Provenance: each value below was estimated by a machine-learned model emulating the named method, and none was calculated or measured. Some random noise has been added.

Method: ML-r2SCAN; property: relaxed work of adhesion; structure: a film of In(101) on Al-terminated LiAlO<sub>2</sub>(101) with 1.33 ML of fluorine at the interface (remark: not checked against measurements); value: 1.5 J/m^2.
Method: ML-HSE06; property: complex binding energy for neutral pair from neutral constituents (energy cost of separating the pair); structure: In on Si's site next to Na on Ge's site in zinc-blende SiGe (F-43m, an ordered alloy); value: 0.83 eV.
For the pairing energy (neutral pair from neutral constituents, isolated defects minus complex) for the Ca-Al pair (Ca_{Ge}–Al_{Ge}) in diamond-cubic Ge (Fd-3m), the ML-HSE06 value is 0.64 eV.
Property: interfacial work of separation (both surfaces relaxed, impurity retained by the one that binds it more strongly); system: the Ir(111)/RuO<sub>2</sub>(101) interface with 11.3 atoms/nm² of hydrogen (remark: not checked against measurements); ML-r2SCAN value: about 1.18 J/m^2.
If you need the work of separation (relaxed separated slabs minus the joined interface, per unit area, with the impurity on its preferred side) for Ag(111) on B-terminated W<sub>2</sub>B(001) with 4.3e14 atoms/cm² of nitrogen between them (remark: this method has passed no lab check, and failed one on pairs that react), ML-r²SCAN+rVV10 gives about 1.4 J/m^2.
For Ta_Si-Taᵢ in zinc-blende SiGe (#216, an ordered alloy), the E_bind (neutral pair from neutral constituents, positive if bound) expected from ML-HSE06 is 1.88 eV.
